Estimates for ideal, clean interfaces

Calculations on hexagonal SrAgP(10-12) covered by rhombohedral RbNdS2(0001) with ML-r²SCAN+rVV10 yield an ideal work of separation of 0.34 J m⁻². Calculations on H-phase Ti2AlN(0001) covered by cubic Ba3SnO(110) with ML-r²SCAN+rVV10 yield an ideal work of separation of 1.61 J m⁻². With ML-r²SCAN+rVV10, we obtain for rhombohedral InBO3(10-14) covered by WC-type ZrTe(11-20) (remark: this method failed a lab check: work of separation) an ideal work of separation of 1.49 J m⁻². With ML-r²SCAN+rVV10, we obtain for I-42d AgGaTe2(110) on Immm Na2PtO2(001) an ideal work of separation of 0.53 J m⁻². Calculations on P63/mmc Ta2GaC(0001) on C2/m TaSb2(001) with ML-r²SCAN+rVV10 yield an ideal work of separation of 4.31 J m⁻². With ML-r²SCAN+rVV10, we obtain for cuprite Cu2O(110) covered by orthorhombic GeS(100) an ideal work of separation of 1.28 J m⁻². With ML-r²SCAN+rVV10, we obtain for cubic BaO(100) covered by orthorhombic BiInO3(100) an ideal work of separation of 0.8 J m⁻². With ML-r²SCAN+rVV10, we obtain for hexagonal InGaO3(0001) covered by cubic BAs(111)A an ideal work of separation of 2.28 J m⁻². With ML-r²SCAN+rVV10, we obtain for I41/amd YSi2(101) on P-3m1 Pr2O2Se(01-11) (remark: this method failed a lab check: work of separation) an ideal work of separation of 1.34 J m⁻². Calculations on tetragonal K2UO4(001) covered by tetragonal YSi2(001) with ML-r²SCAN+rVV10 (remark: this method failed a lab check: work of separation) yield an ideal work of separation of 0.38 J m⁻². With ML-r²SCAN+rVV10, we obtain for Pm-3m SmRh(110) on P4/mcc TaTe4(100) an ideal work of separation of 1.65 J m⁻². Calculations on cubic PbS(110) covered by hexagonal Ti2AlC(0001) with ML-r²SCAN+rVV10 (remark: this method failed a lab check: work of separation) yield an ideal work of separation of 2.85 J m⁻². Calculations on a CuPd(110)/Li2SiO3(100) (lithium metasilicate type) stack with ML-r²SCAN+rVV10 (remark: this method failed a lab check: a work of adhesion's change between two substrates) yield an ideal work of separation of 0.66 J m⁻². With ML-r²SCAN+rVV10, we obtain for cubic CuBr(110) covered by orthorhombic ScGe2(021) (remark: this method failed a lab check: work of separation) an ideal work of separation of 1.16 J m⁻². Calculations on Pm-3n V3Sn(100) on R-3m HgIn(01-12) with ML-r²SCAN+rVV10 yield an ideal work of separation of 2.18 J m⁻². With ML-r²SCAN+rVV10, we obtain for a Be(0001)/Sc2O3(110) (bixbyite type) stack (remark: this method failed a lab check: a work of adhesion's change between two substrates) an ideal work of separation of 1.38 J m⁻².